ML estimates for materials that may not exist (not calculations).

| compound | symmetry | functional | largest thickness coupling k2 [%] |
|---|---|---|---|
| tetragonal HgNiSe2 | I-42d, no. 122 | ML-DFT (r2SCAN) | 0.49 |
| orthorhombic Li3SbS4 | Pmn2_1, no. 31 | ML-DFT (r2SCAN) | 3.18 |
| hexagonal NaSm3GeS7 | P6_3, no. 173 | ML-DFT (r2SCAN) | 13.78 |
| MgHgS2 | P-4m2 | ML-DFT (r2SCAN) | 2.50 |
| Mg5Al2Te8 | I-4m2 | ML-r2SCAN+rVV10 and r2SCAN | 0.34 |
| rhombohedral NaTi2SbO6 | R3, no. 146 | ML-r2SCAN and HSE06 | 15.61 |
| orthorhombic RaSi6ON8 | Imm2, no. 44 | ML-DFT (r2SCAN) | 2.06 |
| hexagonal RbMg(CO3)F | P-62m, no. 189 | ML-DFT (r2SCAN) | 0.08 |
| orthorhombic K3VOS3 | Cmc2_1, no. 36 | ML-DFT (r2SCAN) | 1.37 |
| cubic ordered In0.75Ga0.25P | P-43m, no. 215 | ML-DFT (r2SCAN) | 0.00 |
| hexagonal Tb4NS3Cl3 | P6_3mc, no. 186 | ML-DFT (r2SCAN) | 0.17 |
| AgMg2GaTe4 | I-42m | ML-r2SCAN+rVV10 and r2SCAN | 0.21 |